# Neural-network predictions for known or invented materials (not calculations)

- CaLaPt2 (P6_3/mcm, No. 193): ML-r²SCAN compression modulus 78 GPa
- BaCa4Te5 (P-1, No. 2): ML-r²SCAN conduction-band effective mass 0.40 m_e
- Pd6NbO12 (R-3): ML-r²SCAN shear modulus 56 GPa
- a-HfSiO4 with a Co3Ru overlayer, interfacial oxygen 4.5 nm⁻²: ML-r²SCAN (remark: a learned potential made the glass) unrelaxed work of adhesion 1.36 J/m2
- Ba4SnHg2Sb4Se15 (I41/a): ML-r2SCAN+rVV10 predicted bandgap 1.19 eV
- P63/mmc MoTe2(0001) on P63/mmc BaAgSb(0001): ML-r2SCAN+rVV10 (remark: this method failed a lab check) work of interfacial separation 0.49 J/m2
- antimony(0001) bonded to lanthanum gallate (100) (orthorhombic perovskite type): ML-r2SCAN+rVV10 with HSE06 band edges n-type Schottky barrier 2.23 eV
- Se77In23 glass: ML-r2SCAN with HSE06's shift (remark: a learned potential made the glass; this method failed a lab check) predicted Tauc bandgap Eg 1.28 eV
- K3PdCl5 (Imm2): ML-r2SCAN+rVV10 valence-band hole effective mass 7.9 m_e
- C16H15ClN2OS (P-1, No. 2): ML-r2SCAN+rVV10 compression modulus 12.4 GPa
- AgPaSiO5 (C2/c), (20-1) surface: ML-r²SCAN IP 6.26 eV
- Te82Ag9In6As3 glass: ML-r2SCAN with HSE06's shift (remark: a learned potential made the glass; this method failed a lab check) predicted Tauc bandgap Eg 0.42 eV